Formula & Functional & Interfacial dipole [eV] \\
\hline
scheelite-type CaZnF4(001) with a tetragonal YSi2(101) overlayer & ML-r2SCAN+rVV10 & -0.29 \\
rhombohedral Bi2Te3(0001) with a cubic AlAs(110) overlayer & ML-r2SCAN+rVV10 & 0.33 \\